# Values estimated by a neural network for real and hypothetical materials

| formula | method | remark | result |
|---|---|---|---|
| non-crystalline Si$_{33.7}$Sc$_{2.5}$O$_{49.1}$N$_{14.7}$ | ML-hybrid DFT (HSE06) | a learned potential made the glass | estimated E$_{g}$ including tail states 4.55 eV |
| non-crystalline Te-Se-Sb-Ge (29 at.% Se, 18 at.% Sb and 3 at.% Ge, balance Te) | ML-r²SCAN+D3 | a learned potential made the glass | estimated bandgap without tail states 0.97 eV |
| amorphous Ge12Sb14Se43S31 | ML-hybrid DFT (HSE06) | a learned potential made the glass | estimated bandgap without tail states 2.22 eV |
| non-crystalline silicon aluminum yttrium oxide (Si$_{0.44}$Al$_{0.38}$Y$_{0.18}$O$_{1.72}$) | ML-DFT (r2SCAN) | a learned potential made the glass | estimated E$_{g}$ including tail states 4.57 eV |
| amorphous P68Mg16Al9La7 oxide | ML-hybrid DFT (HSE06) | a learned potential made the glass | estimated E$_{g}$ including tail states 5.79 eV |
| amorphous Al62Ge38 oxide | ML-DFT (r2SCAN) | a learned potential made the glass | estimated E$_{g}$ including tail states 3.75 eV |
| non-crystalline lanthanum magnesium yttrium oxide (La$_{0.64}$Mg$_{0.26}$Y$_{0.1}$O$_{1.37}$) | ML-hybrid DFT (HSE06) | a learned potential made the glass | estimated E$_{g}$ including tail states 4.66 eV |
| non-crystalline S-Ge-Sb (15 at.% Ge and 13 at.% Sb, balance S) | ML-r²SCAN+D3 | a learned potential made the glass | estimated bandgap without tail states 2.08 eV |